Surrogate-model predictions

formula; theory; remark; work of separation [J/m²]
Y₂C₃(110) (I4̄3d) on Pt(111) (Fm3̄m); estimated r2SCAN+rVV10; -; 3.6
F-43m TmNiSb(110) on Ama2 Sr2SnS4(100); estimated r2SCAN+rVV10; -; 1.13
ScAl₃(110) (Pm3̄m) on Ta₂Te₃(201̄) (C2/m); estimated r2SCAN+rVV10; -; 0.96
LaPd₃(100) (Pm3̄m) on As₂Se₃(010) (P2₁/c); estimated r2SCAN+rVV10; this method failed a lab check: work of separation; 1.64